Formula & Symmetry & Theory & Largest thickness-shear coupling k² [%] \\
\hline
tetragonal MgSrCa₂Sb₂O & I4mm, no. 107 & ML-r2SCAN+rVV10 and r2SCAN & 5.5 \\
rhombohedral ordered CaTe₀.₇₅S₀.₂₅ & R3m, no. 160 & ML-r2SCAN+rVV10 and r2SCAN & 11.2 \\
monoclinic CaMg₂CdTe₂S₂ & Cm, no. 8 & ML-r2SCAN+rVV10 and r2SCAN & 9.5 \\
monoclinic IrCuCdH₆ & C2, no. 5 & ML-r²SCAN & 6.4 \\
cubic Hg₈Ge₂Se₇S₄ & F4̄3m, no. 216 & ML-r²SCAN & 3.5 \\
tetragonal BaSmAgTe₂Se₂ & P4̄2₁m, no. 113 & ML-r2SCAN+rVV10 and r2SCAN & 0.9 \\
monoclinic CsNaCd₃O₄ & Cm, no. 8 & ML-r2SCAN and PBEsol+U & 13.8 \\
monoclinic LiInTeS & Cc, no. 9 & ML-r2SCAN+rVV10 and r2SCAN & 2.6 \\
cubic RbMgRhO₃ & P2₁3, no. 198 & ML-r²SCAN & 0.6 \\
tetragonal Ag₂AlBO₄ & I4̄, no. 82 & ML-r²SCAN & 3.4 \\
Li6PS5I & I-42d & ML-r²SCAN & 6.0 \\
monoclinic DyYNb₆S₁₂ & P2₁, no. 4 & ML-r2SCAN+rVV10 and r2SCAN & 0.9 \\
orthorhombic SrAg₂GeSe₄ & Ama2, no. 40 & ML-r²SCAN & 1.9 \\
tetragonal Mg₂Fe₂OTe₃ & P4̄m2, no. 115 & ML-r2SCAN and PBEsol+U & 1.5 \\
orthorhombic Sr₂MgBi₂ & Cmc2₁, no. 36 & ML-r2SCAN+rVV10 and r2SCAN & 15.7 \\
Zn8Se7S & F-43m & ML-r²SCAN & 0.0 \\
rhombohedral Nd₂MgSnO₆ & R3, no. 146 & ML-r²SCAN & 7.5 \\
rhombohedral Sc₂LuCrO₆ & R3, no. 146 & ML-r2SCAN+U and HSE06 & 1.9 \\
cubic In₇RhSiO₈ & F4̄3m, no. 216 & ML-r²SCAN & 4.7 \\
tetragonal La₃Ge₆N₁₁ & P4bm, no. 100 & ML-r²SCAN & 2.4 \\
monoclinic CdSb₂F₁₂ & C2, no. 5 & ML-r2SCAN+rVV10 and r2SCAN & 2.5 \\
cubic Co₅GaS₈ & F4̄3m, no. 216 & ML-r2SCAN+U and HSE06 & 0.2 \\
HgLa2S4 & I-42d & ML-r²SCAN & 5.1 \\
Zn8Te7S & F-43m & ML-r²SCAN & 0.0 \\
Bi2MgSnO6 & R3 & ML-r²SCAN & 57.8 \\
monoclinic NaAgHPO₃ & C2, no. 5 & ML-r2SCAN+rVV10 and r2SCAN & 1.2 \\
AgInTeS & I212121 & ML-r2SCAN+rVV10 and r2SCAN & 3.0 \\
cubic Co₄SnO₈ & F4̄3m, no. 216 & ML-r²SCAN & 0.3 \\
tetragonal BaZnGe₂As₄ & I4̄, no. 82 & ML-r²SCAN & 1.4 \\
tetragonal LiCuCdSiS₄ & I4̄, no. 82 & ML-r²SCAN & 3.2 \\
CdPbO2 & Pna21 & ML-r²SCAN & 29.4 \\
orthorhombic CsLaSiSe₄ & P2₁2₁2₁, no. 19 & ML-r2SCAN+rVV10 and r2SCAN & 0.1 \\